Machine-learning estimates, not calculations

We ran ML-predicted HSE06 on the Sb-on-Al substitution immediately neighbouring substitutional Cl on the N site in wurtzite AlN and found that its pair binding energy at total charge +2 is 0.7 eV. When Mn on Hf's site next to Si on Hf's site in monoclinic HfO2 is calculated with ML-predicted HSE06 (remark: shallow levels aren't counted), the ε(-3/-4) − E_V is 5.46 eV. We ran ML-estimated HSE06 on a nearest-neighbor pair of an extra, interstitial Co atom and Mn on the Ga site in β-Ga2O3 (space group C2/m) and found that its binding energy (positive if they attract) (Mn_Ga(0) + Co_i(+2) → Mn_Ga–Co_i(+2)) is 0.2 eV. When a nearest-neighbor pair of a Li interstitial and the As vacancy in cubic BAs (space group F-43m) is calculated with estimated HSE06 (remark: shallow levels aren't counted), the (+2/+1) level measured from the valence band maximum is 0.18 eV. When Ge atom at an interstitial site in charge state +2 in GaSb (zinc-blende) is calculated with estimated r2SCAN, the long-range migration barrier is 1.15 eV. We ran ML-predicted r2SCAN on Fe on interstitial sites in the 0 charge state in ZrO2 (tetragonal) and found that its migration energy is 1.56 eV. When the interstitial Cl atom [+3] in garnet Y3Al5O12 is calculated with ML-estimated r2SCAN, the diffusion barrier is 1.55 eV. When the As_O-Be_La pair in hexagonal La2O3 is calculated with estimated HSE06 (remark: shallow levels aren't counted), the (-2/-4) level measured from the valence band maximum is 5.28 eV. We ran ML-r2SCAN on mobile interstitial Lu, q = +3 in InGaAs2 (ordered zinc-blende) and found that its hopping barrier for long-range diffusion is 1.38 eV. When a Be interstitial paired with interstitial H in wurtzite GaN (space group P63mc) is calculated with ML-HSE06, the energy lowering upon pairing, Be_i(+2) + H_i(+1) → Be_i–H_i(+3) is -0.73 eV. When a single Li atom replacing Si and one H atom in an interstitial position on neighbouring sites in 4H-SiC is calculated with ML-HSE06, the binding energy when E_F lies at the conduction band's bottom is 0.69 eV. We ran ML-estimated HSE06 on a single N interstitial and one In atom in place of a host Si atom side by side in diamond cubic Si and found that its binding energy associated with In_Si(-1) + N_i(0) → In_Si–N_i(-1) is 0.47 eV. We ran ML-estimated HSE06 on a nearest-neighbor pair of interstitial Mn and interstitial Li in B4 ZnO and found that its binding energy (Fermi level at the valence band's top) is -1.29 eV. When the nearest-neighbour configuration of Li at a site normally held by Ge and Cl on the O sublattice in argutite (GeO2) is calculated with ML-predicted HSE06, the binding energy evaluated at mid-gap is 2.15 eV. We ran ML-estimated HSE06 on W on the Y site beside Si substituting for O in C-type Y2O3 (remark: shallow levels aren't counted) and found that its transition level for +3/+2 relative to the VBM is 2.38 eV. When P on Te's site next to interstitial Fe in zinc-blende ZnTe is calculated with estimated HSE06, the binding energy for P_Te(-1) + Fe_i(0) → P_Te–Fe_i(-1) is 0.21 eV. We ran surrogate HSE06 on substitutional zinc on the carbon sublattice paired with interstitial fluorine in diamond (C) (remark: shallow levels aren't counted) and found that its transition level above valence band (0/-1) is 1.41 eV. We ran estimated HSE06 on C on O's site next to interstitial N in wurtzite BeO and found that its energy lowering upon pairing, C_O(0) + N_i(0) → C_O–N_i(0) is 3.6 eV. We ran surrogate HSE06 on Mn on interstitial sites [+2] in germanium and found that its hopping barrier for long-range diffusion is 0.54 eV. We ran ML-HSE06 on a Te_O substitution beside a B atom occupying a Mg site in MgO (space group Fm-3m) and found that its equilibrium binding energy at the conduction band's bottom is 2.12 eV. We ran ML-predicted r2SCAN on interstitial Cr [+2] in SnO (space group P4/nmm) (tetragonal) and found that its hopping barrier for long-range diffusion is 0.74 eV. When Se_P bound to a nearest-neighbour P vacancy in charge state +2 in zinc-blende GaP is calculated with estimated HSE06, the migration enthalpy is 2.83 eV. When Ba at a site normally held by Hf immediately neighbouring P at a site normally held by Hf in HfSiO4 (space group I41/amd) is calculated with ML-HSE06 (remark: shallow levels aren't counted), the -3/-5 thermodynamic level (from VBM) is 6.64 eV. We ran ML-predicted HSE06 on a Li atom at an interstitial site beside W in place of one Al atom in θ-Al2O3 (remark: shallow levels aren't counted) and found that its +2/+1 level relative to the VBM is 3.81 eV.